crystal, theory, remark, electron barrier from the first layer into the second [eV]
"junction between In0.25Ga0.75As0.4375P0.5625 and AlSb, pseudomorphic on InP(001)", ML-HSE06 with spin–orbit coupling, this method failed a lab check, 0.52
"junction between Ge0.5Si0.5 and Ge, pseudomorphic on Si0.71875Ge0.28125(110)", ML-HSE06 with spin–orbit coupling, this method failed a lab check, 0.08
"junction between Ga0.0625In0.9375As and AlSb0.875P0.125, pseudomorphic on GaSb(001)", ML-HSE06 with spin–orbit coupling, this method failed a lab check, 1.28
"junction between In0.25Ga0.75As0.75Sb0.25 and Al0.4375In0.5625P, pseudomorphic on InP(001)", ML-HSE06 with spin–orbit coupling, this method failed a lab check, 0.53
"junction between Ga0.4375Al0.5625Sb and Al0.875In0.125Sb, pseudomorphic on GaSb(001)", ML-HSE06 with spin–orbit coupling, this method failed a lab check, 0.01
Si0.59375Ge0.40625/Si0.125Ge0.875 on GaAs(110), ML-HSE06 with spin–orbit coupling, this method failed a lab check, 0.20
"junction between Cd0.6875Zn0.3125Se and Al0.625In0.375As, pseudomorphic on InP(001)", ML-HSE06 with spin–orbit coupling, this method failed a lab check, 0.65
"junction between AlP and Mg0.9375Cd0.0625Se, pseudomorphic on In0.25Ga0.75As(001)", ML-HSE06 with spin–orbit coupling, this method failed a lab check, 0.53
Al0.5Ga0.5P/In0.8125Al0.1875As0.0625P0.9375 on GaP(001), ML-HSE06 with spin–orbit coupling, this method failed a lab check, -0.09
"junction between Ga0.1875In0.8125As and Al0.0625In0.9375P, pseudomorphic on InP(001)", ML-HSE06 with spin–orbit coupling, this method failed a lab check, 0.52
"junction between Ga0.4375Al0.5625As and Mg0.9375Zn0.0625S, pseudomorphic on GaSb(110)", ML-HSE06 with spin–orbit coupling, this method failed a lab check, 0.41
"junction between Ge and Ge0.9375Si0.0625, pseudomorphic on Si0.3125Ge0.6875(110)", ML-HSE06 with spin–orbit coupling, this method failed a lab check, 0.00
AlAs0.8125Sb0.1875/AlAs on GaAs0.375Sb0.625(001), ML-HSE06 with spin–orbit coupling, this method failed a lab check, -0.06
"junction between InAs and Zn0.625Hg0.375Se, pseudomorphic on ZnTe(110)", ML-HSE06 with spin–orbit coupling, this method failed a lab check, -0.02
"junction between InAs and In0.375Al0.625As0.75Sb0.25, pseudomorphic on In0.25Al0.75Sb(001)", ML-HSE06 with spin–orbit coupling, this method failed a lab check, 0.79
"junction between In0.5Al0.5As0.8125P0.1875 and Si0.4375Ge0.46875Sn0.09375, pseudomorphic on GaP0.3125Sb0.6875(001)", ML-HSE06 with spin–orbit coupling, this method failed a lab check, -0.38
"junction between In0.0625Al0.9375As0.5625P0.4375 and Ga0.1875Al0.8125As, pseudomorphic on GaAs0.625P0.375(001)", ML-HSE06 with spin–orbit coupling, this method failed a lab check, 0.17
"junction between Al0.75In0.25As and InP, pseudomorphic on In0.125Ga0.875As(001)", ML-HSE06 with spin–orbit coupling, this method failed a lab check, -0.48
"junction between Ge and Ge0.1875Si0.8125, pseudomorphic on Si0.9375Ge0.0625(001)", ML-HSE06 with spin–orbit coupling, this method failed a lab check, -0.34
Zn0.6875Cd0.3125Se/In0.5625Al0.1875Ga0.25P on GaP(001), ML-HSE06 with spin–orbit coupling, this method failed a lab check, 0.25
"junction between InN and ZnO, pseudomorphic on GaN(10−10)", ML-HSE06 with spin–orbit coupling, this method failed a lab check, 0.90
"junction between InP and In0.125Al0.3125Ga0.5625As0.1875Sb0.8125, pseudomorphic on GaAs(001)", ML-HSE06 with spin–orbit coupling, this method failed a lab check, 0.33
"junction between GaP0.0625As0.9375 and In0.3125Ga0.6875As0.125P0.875, pseudomorphic on GaAs(001)", ML-HSE06 with spin–orbit coupling, this method failed a lab check, 0.17
"junction between In0.4375Ga0.5625As0.125P0.875 and GaSb0.6875As0.3125, pseudomorphic on GaAs(110)", ML-HSE06 with spin–orbit coupling, this method failed a lab check, -0.11